Learned estimates of DFT results for real and hypothetical materials.

[ML-r2SCAN] AuCa2Sn3 (Fmmm): bulk modulus B_0 = 49 GPa
[ML-r2SCAN] YScAl2O6 (P-3m1): bulk modulus B_0 = 198 GPa